Compound  Theory  Specific mass [g/cm3]
non-crystalline Dy–As–Te–Se (24 at.% Dy, 5 at.% As, 45 at.% Te and 26 at.% Se)  an ML model of a learned potential  5.37